Learned estimates of DFT results for materials that may not exist (not simulated directly)

Calculations on AlCO3F in P-62c, no. 190 with ML-DFT-HSE06 yield an electronic contribution to the dielectric constant of 2.34. Calculations on a (102) slab of ordered Na0.5Li0.5F3 in P4_2/mcm, no. 132 with ML-r2SCAN+U+rVV10 yield a surface energy γ of 0.27 J/m^2. Calculations on Bi2Si2S7 in P2_1/c, no. 14 with ML-r2SCAN+rVV10 yield a formation energy per atom of -0.58 eV/atom. Calculations on Zr2S3Cl in R-3m, no. 166 with ML-DFT-r2SCAN yield a bulk modulus of 29.9 GPa.